Estimates, from a fitted model

Ca₂Si₀.₁Ge₀.₉ | ML-estimated total thermal conductivity | 0.0206 W/(cm K)

Sc₂HgS₄ | ML-estimated total thermal conductivity | 0.0121 W/(cm K)